# ML estimates for real and hypothetical materials

* a-Ge24As5Sb14Se57: ML-HSE (remark: a learned potential made the glass) predicted E_g excluding tail states 2.01 eV
* amorphous As55Al45 oxynitride with 8% N: ML-r²SCAN (remark: a learned potential made the glass) predicted bandgap with tail states 3.13 eV
* amorphous As18Al8S74: ML-r2SCAN+D3 (remark: a learned potential made the glass) predicted E_g excluding tail states 2.00 eV
* a-Ge33As6Sb23Te38: ML-HSE (remark: a learned potential made the glass) predicted E_g excluding tail states 1.21 eV
* a-Si0.64La0.18Y0.18O1.279N0.361: ML-r²SCAN (remark: a learned potential made the glass) predicted bandgap with tail states 3.59 eV
* a-Ge35Si25Te31S9: ML-HSE (remark: a learned potential made the glass) predicted E_g excluding tail states 1.52 eV
* a-Ta0.49Si0.4Al0.11O1.675N0.343: ML-r²SCAN (remark: a learned potential made the glass) predicted bandgap with tail states 2.83 eV
* amorphous 48.2SiO2·20.5Y2O3·31.3MgO: ML-r²SCAN (remark: a learned potential made the glass) predicted bandgap with tail states 4.47 eV
* amorphous 37.9Al2O3·52.4MgO·9.7SrO: ML-r²SCAN (remark: a learned potential made the glass) predicted bandgap with tail states 3.77 eV
* a-Ta0.69Si0.31O1.764N0.387: ML-HSE (remark: a learned potential made the glass) predicted bandgap with tail states 3.64 eV
* amorphous 52SiO2·25MgO·23SrO: ML-HSE (remark: a learned potential made the glass) predicted bandgap with tail states 5.41 eV
* a-La0.75Si0.21Ta0.04O1.322N0.215: ML-HSE (remark: a learned potential made the glass) predicted bandgap with tail states 4.16 eV
* a-Si0.68Al0.32O1.528N0.208: ML-r²SCAN (remark: a learned potential made the glass) predicted bandgap with tail states 4.05 eV
* a-Ga26Ge35Si13S26: ML-r2SCAN+D3 (remark: a learned potential made the glass) predicted E_g excluding tail states 1.58 eV
* amorphous 58MgO·42TeO2: ML-r²SCAN (remark: a learned potential made the glass) predicted bandgap with tail states 2.85 eV
* amorphous Ge30S25Se45: ML-HSE (remark: a learned potential made the glass) predicted E_g excluding tail states 2.53 eV
* amorphous Se oxynitride with 27% N: ML-r²SCAN (remark: a learned potential made the glass) predicted bandgap with tail states 2.29 eV
* a-Si0.64Al0.32Ta0.04O1.594N0.177: ML-r²SCAN (remark: a learned potential made the glass) predicted bandgap with tail states 3.74 eV
* amorphous 62.1SiO2·29Al2O3·9La2O3: ML-HSE (remark: a learned potential made the glass) predicted bandgap with tail states 5.59 eV
* a-As12Sb25Te50Se13: ML-r2SCAN+D3 (remark: a learned potential made the glass) predicted E_g excluding tail states 1.01 eV
* amorphous 57.9SrO·32.8GeO2·9.3Y2O3: ML-HSE (remark: a learned potential made the glass) predicted bandgap with tail states 4.59 eV
* a-Si0.97Ta0.03O1.343N0.448: ML-HSE (remark: a learned potential made the glass) predicted bandgap with tail states 4.08 eV
* a-Ga5Ge37Te58: ML-HSE (remark: a learned potential made the glass) predicted E_g excluding tail states 1.24 eV
* glassy Al$_{19.4}$Si$_{17.1}$Sr$_{2.3}$O$_{52}$N$_{9.2}$: ML-HSE (remark: a learned potential made the glass) predicted bandgap with tail states 4.61 eV